Q: What does ML-r2SCAN+rVV10 give for amorphous La15.1Ti13.6Ge7.2O64.2 (remark: a learned potential made the glass)?
A: The elastic modulus (E) is 89 GPa.

Task: estimate the ML-r2SCAN+rVV10 result for amorphous Al27.7Si7.3B3.5O61.5 (remark: a learned potential made the glass).
Answer: elastic modulus (E) 125 GPa

Q: What does ML-r2SCAN+rVV10 give for amorphous Ta14.1Zn8.3Al6.8Ga6.8O64 (remark: a learned potential made the glass)?
A: The elastic modulus (E) is 100 GPa.

Q: What does ML-r2SCAN+rVV10 give for amorphous Cu29W27La25Nb19 oxide (remark: a learned potential made the glass)?
A: The elastic modulus (E) is 59 GPa.

Q: What does ML-r2SCAN+rVV10 give for amorphous SiN0.19 (mass density 2.397 g cm⁻³) (remark: a learned potential made the glass)?
A: The elastic modulus (E) is 129 GPa.

Q: What does ML-r2SCAN+rVV10 give for amorphous SrZrSe (atomic ratio Sr:Zr:Se = 10:9:81) (remark: a learned potential made the glass)?
A: The elastic modulus (E) is 19.4 GPa.

Task: estimate the ML-r2SCAN+rVV10 result for amorphous Cr63Sc37 oxide (remark: a learned potential made the glass).
Answer: elastic modulus (E) 64 GPa

Q: What does ML-r2SCAN+rVV10 give for amorphous GeTeSe (atomic ratio Ge:Te:Se = 11:6:83) (remark: a learned potential made the glass)?
A: The elastic modulus (E) is 12.7 GPa.

Q: What does ML-r2SCAN+rVV10 give for amorphous Si25.6Y6.7Sr3.2O64.5 (remark: a learned potential made the glass)?
A: The elastic modulus (E) is 72 GPa.

Q: What does ML-r2SCAN+rVV10 give for amorphous Ge15Sb4Se57Nb24 (remark: a learned potential made the glass)?
A: The elastic modulus (E) is 31.7 GPa.

Task: estimate the ML-r2SCAN+rVV10 result for amorphous Al24Pb10.6Ta3.7B2.4O59.3 (remark: a learned potential made the glass).
Answer: elastic modulus (E) 73 GPa

Task: estimate the ML-r2SCAN+rVV10 result for amorphous AgAsS (atomic ratio Ag:As:S = 17:43:40) (remark: a learned potential made the glass).
Answer: elastic modulus (E) 30.6 GPa

Q: What does ML-r2SCAN+rVV10 give for amorphous MgGeSb (atomic ratio Mg:Ge:Sb = 34:45:21) (remark: a learned potential made the glass)?
A: The elastic modulus (E) is 58 GPa.

Q: What does ML-r2SCAN+rVV10 give for amorphous Ge38Ta37Zr13Sc12 oxide (remark: a learned potential made the glass)?
A: The elastic modulus (E) is 84 GPa.

Task: estimate the ML-r2SCAN+rVV10 result for amorphous Si17.3Zr16O66.7 (remark: a learned potential made the glass).
Answer: elastic modulus (E) 86 GPa

Task: estimate the ML-r2SCAN+rVV10 result for amorphous SiCO (atomic ratio Si:C:O = 8:85:7, mass density 2.637 g cm⁻³) (remark: a learned potential made the glass).
Answer: elastic modulus (E) 322 GPa